Pd₆GeSb₂ (P4/mmm) | ML-r2SCAN | ωp: 4.79 eV
ScNiPtIn (F4̄3m) | ML-r2SCAN | ωp: 5.16 eV
La₂PdSb₂ (C2/m) | ML-r2SCAN+rVV10 | ωp: 0.77 eV
Ca₂Ag₈Zn (C2/m) | ML-r2SCAN | ωp: 5.34 eV
La₁₂Co₆Ge (Im3̄) | ML-r2SCAN | ωp: 1.76 eV
La₂Al₂Pd₅Pt₆Au₃ (Pmm2) | ML-r2SCAN | ωp: 3.61 eV
Fe₃GaAl₂ (Pmmm) | ML-r2SCAN | ωp: 2.60 eV
NiFe2Al5 (I4/mmm) | ML-r2SCAN, from the Fermi surface | average plasma frequency: 3.18 eV
LiCaSn (P-6m2) | ML-r2SCAN | ωp: 2.62 eV
Ba₂Pt₃RuO₁₂ (R3̄m) | ML-r2SCAN | ωp: 1.27 eV
Ir₅CuSc₄ (P4/mmm) | ML-r2SCAN | ωp: 4.74 eV
BaMg₃Ag₂ (P6/mmm) | ML-r2SCAN | ωp: 4.46 eV
Ca₂LaIr₃O₇ (Pmmm) | ML-r2SCAN | ωp: 3.67 eV
La₃In₆Ga₄Ni₄ (P4/nmm) | ML-r2SCAN | ωp: 3.53 eV
YHf₄In₇Ru₈ (I4/mmm) | ML-r2SCAN | ωp: 2.57 eV
Co12Pt4N3 (I4/mmm) | ML-r2SCAN | ωp: 3.11 eV